Estimated by a model fitted to DFT

Formula  System  Functional  Remark  Result
4H-SiC  Zr on C's site next to interstitial H  ML-estimated HSE06  -  neutral complex dissociation energy 1.8 eV
wurtzite AlN  arsenic substituting for nitrogen paired with substitutional tin on the aluminum sublattice  ML-predicted HSE06  shallow levels aren't counted  transition level above valence band (+1/-1) 4.29 eV